monoclinic VBO₄ (P2₁/c, #14), Co-on-vanadium substitution by ML-r2SCAN with HSE06 band edges (remark: further charges may be stable) → donor level (+1/0) above Ev 1.12 eV
monoclinic V₂CaO₆ (C2/m, #12), Dy-on-Ca substitution by ML-r2SCAN with HSE06 band edges (remark: further charges may be stable; 4f levels left out) → donor level (+1/0) above Ev 3.48 eV
tetragonal SnGa₂ZnP₄ (P4̄2m, #111), Ga-site vacancy by ML-HSE06 hybrid DFT (remark: further charges may be stable) → donor level (+1/0) above Ev 0.96 eV
triclinic NbLi₄KO₅ (P1̄, #2), La-on-K substitution by ML-r2SCAN with HSE06 band edges (remark: further charges may be stable) → donor level (+1/0) above Ev 4.73 eV
orthorhombic VMgCuO₄ (Cmcm, #63), Pm-on-vanadium substitution by ML-HSE06 hybrid DFT (remark: further charges may be stable; 4f levels left out) → donor level (+1/0) above Ev 0.38 eV
BaHfN2 (P4/nmm), Mn on Hf's site by ML-HSE06 hybrid DFT (remark: further charges may be stable) → donor level (+1/0) above Ev 0.34 eV
triclinic In₄MgCaS₈ (P1̄, #2), In-on-S antisite by ML-HSE06 hybrid DFT (remark: further charges may be stable) → donor level (+1/0) above Ev 2.11 eV
triclinic SnI₄O₁₂ (P1̄, #2), H interstitial by ML-r2SCAN+rVV10 with HSE06 band edges (remark: further charges may be stable) → donor level (+1/0) above Ev 2.83 eV
orthorhombic Ge₁₉S₂₂ (Amm2, #38), Te-on-S substitution by ML-r2SCAN with HSE06 band edges (remark: further charges may be stable) → donor level (+1/0) above Ev 0.06 eV
orthorhombic Al₂Sr₂Se₅ (Pbca, #61), F-on-Se substitution by ML-DD-RSH-CAM (remark: further charges may be stable) → donor level (+1/0) above Ev 2.96 eV
monoclinic Y₂OS₂ (P2₁/c, #14), Hf-on-Y substitution by ML-r2SCAN with HSE06 band edges (remark: further charges may be stable) → donor level (+1/0) above Ev 3.15 eV
monoclinic V₂Sr₂O₇ (C2/m, #12), N-on-O substitution by ML-HSE06 hybrid DFT (remark: further charges may be stable) → donor level (+1/0) above Ev 1.65 eV
triclinic PtSi₃As₂ (P1, #1), Te-on-As substitution by ML-r2SCAN with HSE06 band edges (remark: further charges may be stable) → donor level (+1/0) above Ev 0.73 eV
tetragonal VYO₄ (I4₁/amd, #141), H interstitial by ML-DD-RSH-CAM (remark: further charges may be stable) → donor level (+1/0) above Ev 3.44 eV
harmunite (Fe₂CaO₄), Fe interstitial by ML-r2SCAN with HSE06 band edges (remark: further charges may be stable) → donor level (+1/0) above Ev 2.86 eV
cubic SrS (Fm3̄m, #225), Ho-on-Sr substitution by ML-HSE06 hybrid DFT (remark: further charges may be stable; 4f levels left out) → donor level (+1/0) above Ev 3.46 eV
trigonal TiHgTeO₆ (P312, #149), Te-site vacancy by ML-r2SCAN with HSE06 band edges (remark: further charges may be stable) → donor level (+1/0) above Ev 1.46 eV
cubic Al₃InAs₄ (P4̄3m, #215), As-on-Al antisite by ML-r2SCAN+rVV10 with HSE06 band edges (remark: further charges may be stable) → donor level (+1/0) above Ev 1.01 eV
tetragonal SnBe₂GeAs₄ (I4̄, #82), S-on-As substitution by ML-HSE06 hybrid DFT (remark: further charges may be stable) → donor level (+1/0) above Ev 0.86 eV
2H-CoCuO₂, H interstitial by ML-HSE06 hybrid DFT (remark: further charges may be stable) → donor level (+1/0) above Ev 0.73 eV
tetragonal In₂CuAgS₄ (I4̄, #82), In interstitial by ML-HSE06 hybrid DFT (remark: further charges may be stable) → donor level (+1/0) above Ev 1.22 eV
cubic Na₃SbO₃ (I4̄3m, #217), Ta-on-Sb substitution by ML-DD-RSH-CAM (remark: further charges may be stable) → donor level (+1/0) above Ev 3.59 eV
Ba2Ti3O8 (C2/m), Cr on Ti's site by ML-HSE06 hybrid DFT (remark: further charges may be stable) → donor level (+1/0) above Ev 1.51 eV
monoclinic SiTe₂ (P2₁/c, #14), C-on-Si substitution by ML-r2SCAN+rVV10 with HSE06 band edges (remark: further charges may be stable) → donor level (+1/0) above Ev 0.10 eV